- non-crystalline In2O3-SiO2-WO3 (molar ratio 40.8:38:21.1): ML-r²SCAN+rVV10 (remark: a learned potential made the glass) Young's modulus of elasticity 81 GPa
- triclinic Sr2Ca3Si2N6(10-1) surface [P-1]: ML-r²SCAN surface formation energy 1.0 J m-2
- amorphous Ge44As25In6Se25: ML-r²SCAN+rVV10 (remark: a learned potential made the glass) ΔEf 0.0 eV atom⁻¹
- orthorhombic Au2TlS3 [Pnma]: ML-r²SCAN predicted band gap Eg 0.0 eV
- tetragonal Cu2SiO4 [I-42d]: ML-r²SCAN+U (remark: without LO-TO splitting) highest optical phonon frequency at Γ 952 1/cm
- SrxPb1−xGeO3 (x = 0.5)/NaSbO3 interface on KNbO3(001): an ML model of a dielectric-dependent hybrid+SOC (remark: this method failed a lab check) barrier height for holes going from Sr0.5Pb0.5GeO3 to NaSbO3 1.4 eV
- Ta(110)/BeO(11−20): ML-r²SCAN+rVV10 with HSE06 band edges Schottky barrier to the conduction band 4.8 eV
- Ru2B3 contact on H-terminated diamond(001): ML-r²SCAN with HSE06 band edges (remark: this method failed a lab check) Schottky barrier to the conduction band 4.8 eV
- Sb(0001)/LaOCl(001): ML-r²SCAN+rVV10 with HSE06 band edges Schottky barrier to the conduction band 2.0 eV
- Zr9TiIn2 [Pmmm], (010) surface: ML-r²SCAN F adsorption energy (r2SCAN) -2.9 eV
- monoclinic Os5As4S6 [P21/c]: ML-r²SCAN+rVV10 r2SCAN-BTE orientationally averaged lattice thermal conductivity at room temperature in the isotopically pure limit 24 W/m-K
- non-crystalline La2O3-Ta2O5-HfO2 (molar ratio 55.5:26.4:18.2): ML-r²SCAN+rVV10 (remark: a learned potential made the glass) density ρ 7.2 g cm⁻³
- PtBr2 bilayer: ML-r²SCAN+rVV10 (remark: this method failed a lab check) interfacial work of separation 0.27 J m-2
- K2Sr4O5 [R-3m]: ML-r²SCAN+rVV10 predicted band gap Eg 3.4 eV
- 2H-silver aluminium oxide(10-11) surface, from the bulk band edges: ML-r²SCAN ionization energy 4.6 eV
- Ta3Be/amorphous Al2O3: ML-r²SCAN (remark: a learned potential made the glass) work per unit area to separate the interface without relaxation 3.0 J m-2